Estimated by a model fitted to DFT

wurtzite AlN, iron-titanium pair (FeAl–TiAl); ML-estimated HSE06; binding energy Eb (Fe_Al (q = -1) + Ti_Al (q = +1) ⇌ (Fe_Al–Ti_Al) (q = 0), energy released on pairing) 0.85 eV
B4 ZnO, aluminum-niobium pair (AlZn–NbZn); ML-estimated HSE06 (remark: shallow levels aren't counted); (4+/3+) defect level below the bottom of the conduction band 1.37 eV
ZrO2 (P42/nmc), Cl migration by the vacancy mechanism, tetragonal, on O's site, paired with a vacancy of O, charge -1; ML-predicted r2SCAN; migration barrier 2.68 eV
diamond cubic Si (Fd-3m), Ge on Si's site next to Pd on Si's site; ML-predicted HSE06 (remark: shallow levels aren't counted); (+/0) defect level above the top of the valence band 0.32 eV
monoclinic InGaZnO₄ (P2/m), arsenic-tin pair (AsGa–SnGa), an ordered alloy; ML-estimated HSE06; binding energy Eb (EF at midgap, energy released on pairing) -0.68 eV
zinc blende SiC, aluminum-potassium pair (Al_Si–Kᵢ); surrogate HSE06; binding energy Eb (Al_Si (q = -1) + Kᵢ (q = +1) ⇌ (Al_Si–Kᵢ) (q = 0), energy released on pairing) 0.68 eV
monoclinic HfO2 (P21/c), Ag on Hf's site next to Sc on Hf's site; estimated HSE06; binding energy Eb (Ag_Hf (q = -2) + Sc_Hf (q = -1) ⇌ (Ag_Hf–Sc_Hf) (q = -3), energy released on pairing) -0.17 eV
CaF2 (Fm-3m), Sb on Ca's site next to Te on F's site; ML-HSE06 (remark: shallow levels aren't counted); (2-/4-) defect level below the bottom of the conduction band 0.3 eV
Ge-I, pair made of nickel at an interstitial site and vanadium at an interstitial site; surrogate HSE06; binding energy Eb (Niᵢ (q = 0) + vanadiumᵢ (q = 0) ⇌ (Niᵢ–vanadiumᵢ) (q = 0), energy released on pairing) 0.4 eV
θ-Al₂O₃, aluminum-vacancy-assisted migration of aluminum-site manganese, q = +1; ML-HSE06; migration barrier 3.02 eV
argutite (GeO₂), gallium-hafnium pair (GaO–HfGe); ML-estimated HSE06 (remark: shallow levels aren't counted); (5+/3+) defect level below the bottom of the conduction band 2.68 eV
quartz (SiO₂) (P3₂21), beryllium-oxygen pair (Be_Si–Oᵢ); ML-estimated HSE06 (remark: shallow levels aren't counted); (2-/4-) defect level above the top of the valence band 5.98 eV